Machine-learning estimates, not calculations

the orthorhombic CrB (111)/cubic TbHg (111) interface was studied in ML-r2SCAN+rVV10, where its work of separation (WoS) equals 3.05 J/m².